Crystal  Space group  Case  Theory  Result
BaAuH  P4/nmm  temperature: 300  ML-r2SCAN meta-GGA  κL (avg., isotopically pure, 300 K, r2SCAN-BTE) 1.36 W/(m K)
Sr2WO4  P21/c  temperature: 300  ML-r2SCAN meta-GGA  κL (avg., isotopically pure, 300 K, r2SCAN-BTE) 2.58 W/(m K)
Mg5Sc2Hg2Se5S5  P-1  temperature: 300  ML-r2SCAN+rVV10  κL (avg., isotopically pure, 300 K, r2SCAN-BTE) 1.44 W/(m K)
NaScS₂  P6₃/mmc  temperature: 300 K  ML-r2SCAN+rVV10  κL (isotopically pure) 5.8 W/(m K)
Cs₉V₃Cd₇In₂S₂₂  P1̄  temperature: 300 K  ML-r2SCAN meta-GGA  κL (isotopically pure) 0.306 W/(m K)
C₁₄H₁₄O₂S  Pc  temperature: 300 K  ML-r2SCAN meta-GGA  κL (isotopically pure) 1.29 W/(m K)
As₆S₁₁  I2₁2₁2₁  -  ML-r2SCAN+rVV10  κL (avg., isotopically pure, 300 K, r2SCAN-BTE) 0.92 W/(m K)
ScBiAs₂S₃O₃  R3m  temperature: 300  ML-r2SCAN+rVV10  κL (avg., isotopically pure, 300 K, r2SCAN-BTE) 2.98 W/(m K)